{"formula": "Mg4Ge3Ag", "sg": "Pmm2", "xc": "ML-DFT-r2SCAN", "elastic constant (C66) [GPa]": 22.3}